Compound & Space group & Theory & m$_{e}$* [m_e] \\
\hline
cubic Pr$_{3}$Cu$_{3}$As$_{4}$ & I$\bar{4}$3d & ML-r2SCAN meta-GGA & 0.33 \\
triclinic C$_{4}$H$_{10}$IO$_{5}$P & P$\bar{1}$ & ML-r²SCAN+rVV10 & 4.7 \\
monoclinic Ca$_{2}$Sn$_{2}$H$_{16}$C$_{10}$S$_{4}$O$_{7}$ & C2 & ML-r²SCAN+rVV10 & 2.04 \\
triclinic Ag$_{2}$AsSe$_{3}$ & P$\bar{1}$ & ML-r2SCAN meta-GGA & 0.59 \\